Machine-learning estimates, not calculations

baddeleyite-type HfO2, nearest-neighbour pair of an interstitial Fe atom and Si occupying one Hf site / estimated HSE06 / fixed-charge binding energy (q = +4): 1.74 eV
wurtzite ZnO (P63mc), Ga_Zn-Fe_i pair / surrogate HSE06 / binding energy, neutral complex from neutral partners: -0.08 eV
diamond cubic Si (Fd-3m), Si_i-Si_i complex / estimated HSE06 / E_B (neutral): 3.64 eV
c-In2O3, Lu on the In sublattice directly beside a single Zn atom replacing In / ML-estimated HSE06 / energy lowering upon pairing, Lu_In(0) + Zn_In(+1) → Lu_In–Zn_In(+1): 0.13 eV
anatase TiO2 (I41/amd), nearest-neighbor pair of Y in place of one Ti atom and substitutional Lu on the Ti sublattice / ML-predicted HSE06 / pair binding energy at total charge 0: 0.32 eV
InGaZnO4 (P2/m), nearest-neighbor pair of O replacing an In atom and O substituting for Ga, an ordered alloy / surrogate HSE06 / binding energy (positive if they attract) (between neutral defects): 1.51 eV
Ge-I, Bi_Ge-Fe_i complex / ML-estimated HSE06 / charge-neutral pair binding energy: 0.05 eV
wurtzite GaN, strontium replacing a gallium atom paired with a zinc atom occupying a gallium site / ML-estimated HSE06 / binding energy (positive if they attract) (Fermi level at the valence band's top): 0.78 eV
rhombohedral perovskite lanthanum aluminum oxide, complex of vanadium at an interstitial site and a gallium substitutional on aluminum / ML-estimated HSE06 / pair binding energy for (Ga(Al)-vanadium(i))[4+] from Ga(Al)[0] + vanadium(i)[4+] (energy cost of separating the pair): 0.17 eV
cubic CdTe, interstitial C next to interstitial O / ML-HSE06 / binding energy of the neutral pair: 0.6 eV
cubic diamond (C), nearest-neighbor pair of a Co_i interstitial and a vacant carbon site / estimated HSE06 / defect-pair binding energy for v_C(-2) + Co_i(0) → v_C–Co_i(-2): 6.84 eV
3C-SiC, one Li atom in place of a host Si atom and a single Sb atom replacing Si side by side / surrogate HSE06 / binding energy (attraction positive) for Li_Si(-1) + Sb_Si(+1) → Li_Si–Sb_Si(0): 0.61 eV
bulk hexagonal BN, single N atom replacing B next to Ta at a site normally held by B / estimated HSE06 / pair binding energy at total charge +2: 1.12 eV
bixbyite Y2O3, C on O's site next to Ca on Y's site / ML-HSE06 / binding energy when E_F lies at mid-gap: 1.54 eV
zinc-blende GaP, Be on Ga's site next to interstitial Mn / estimated HSE06 / fixed-charge binding energy for Be_Ga(-1) + Mn_i(+2) → Be_Ga–Mn_i(+1): 1.19 eV
β-Si3N4, empty Si lattice site adjacent to substitutional Te on the N site / ML-predicted HSE06 / pair binding energy (Te_N(+1) + v_Si(0) → Te_N–v_Si(+1)): 6.25 eV
c-BAs, Y_B substitution next to an O_i interstitial / ML-HSE06 / binding energy evaluated at mid-gap: 0.46 eV
zinc-blende ZnSe, N_Se-Ni_i complex / ML-predicted HSE06 / binding energy (Fermi level at the valence band's top): 1.31 eV
quartz-type GeO2, Y_Ge-Ni_i pair / ML-estimated HSE06 / charge-conserving binding energy for Y_Ge(0) + Ni_i(+2) → Y_Ge–Ni_i(+2): 1.12 eV
hafnon (HfSiO4), Be_Hf substitutional defect next to the P_Si substitutional defect / estimated HSE06 / energy released by the reaction Be_Hf(0) + P_Si(+1) → Be_Hf–P_Si(+1): 0.54 eV
α-quartz SiO2, Se_O-Sn_Si complex / ML-predicted HSE06 / binding energy with the Fermi level at the valence band's top: 2.22 eV
monoclinic ZrO2 (P21/c), Ag on Zr's site next to interstitial N / estimated HSE06 / binding energy (positive if they attract) (Ag_Zr(-3) + N_i(-1) → Ag_Zr–N_i(-4)): -0.12 eV
alpha-Al2O3 (R-3c), single Ta atom replacing Al next to B on the Al sublattice / surrogate HSE06 / equilibrium binding energy at mid-gap: 0.68 eV
zinc-blende InP, substitutional O on the P sublattice next to substitutional Sc on the In sublattice / surrogate HSE06 / energy gain upon O_P(+1) + Sc_In(0) → O_P–Sc_In(+1): 0.41 eV